Rough figures, taken from calculations and perturbed at random.

Result for V_Al-mediated Ag_Al diffusion in fcc Al, approximate DFT-r2SCAN level, formation energy ΔE_f per vacancy: 0.8 eV.
The approximate DFT-r2SCAN data give the formation energy ΔE_f per vacancy for V_Al-mediated Au_Al diffusion in fcc Al as 1.1 eV.
As for V_Ag-mediated Ni_Ag diffusion in fcc Ag, the formation energy ΔE_f per vacancy with approximate DFT-r2SCAN comes out at about 1.28 eV.
We consider V_W-mediated Ti_W diffusion in bcc W, for which the approximate DFT-r2SCAN formation energy ΔE_f per vacancy is 3.5 eV.
Note that the approximate DFT-r2SCAN formation energy ΔE_f per vacancy for V_Ni-mediated Ag_Ni diffusion in fcc Ni is 1.6 eV.
For V_Ag-mediated Pt_Ag diffusion in fcc Ag, the formation energy ΔE_f per vacancy expected from approximate DFT-r2SCAN is about 0.68 eV.
Applied to V_Ag-mediated Zn_Ag diffusion in fcc Ag, approximate DFT-r2SCAN gives the formation energy ΔE_f per vacancy as 0.88 eV.
Evaluating the formation energy ΔE_f per vacancy for V_Ag-mediated Mn_Ag diffusion in fcc Ag with approximate DFT-r2SCAN gives about 1.4 eV.
